Estimates, from a fitted model

Table. ML-estimated band gap E_g [eV].
CaNaN 1.78
CuGa0.26Al0.74O2 (copper gallium aluminum oxide) 3.11
BiOCl0.1I0.9 1.73
BaHfS0.9O2.1 (space group Pnma) 3.61
Ca2.91Mg0.09B2N4 3.87
Cu0.85Tl0.15P2Ga3Se2 1.71
HfSe0.12S1.88 1.78
Mg0.8Ti1.2N2 1.89
CrCuN2 0.83
LaVAsO 0.25
Al2ZnSe3O 3.48
Co0.27Fe2.73O4 (cobalt iron oxide) 1.76
K1.8Rb0.2SnO3 (potassium rubidium tin oxide) 3.60
Al0.84Ga1.16CuS3.5 2.73
Gd2Ag2As2Se9 1.36
K8Ir0.96Ru0.04O6 (potassium iridium ruthenium oxide) 0.92
TlInMn2Se6 (thallium indium manganese selenide) 1.13
Cs4BAs3Se7 1.90
Zn5TeAs2O13 3.93
InSb2Se3.8S0.2Br 1.41
Lu0.99Pr0.01PO4 8.65
VAlS4 (vanadium aluminum sulfide) 1.54
Cd3As2S8 2.43
NdCuTeO0.99Mo0.01 2.19
In0.69Ga0.31N (indium gallium nitride) 1.42
SnHg6P4Br6 1.97
CrCl1.9Br0.1 3.09
K3Ga3Sn7O20 (potassium gallium tin oxide) 3.90
Li0.14Ag0.86AlS2 (lithium silver aluminum sulfide) 3.20
Na0.25Cs1.75PbF6 (sodium cesium lead fluoride) 5.09
Ba2AsNiSe7P2 1.46
Ba3Dy1.96Yb0.04P4S16 3.30